GdIr2Si2 (space group P4/nmm) / ML-r²SCAN / plasma frequency 3.71 eV
ScZrZn4 (space group F-43m), (331) surface / ML-r²SCAN / electron work function 3.90 eV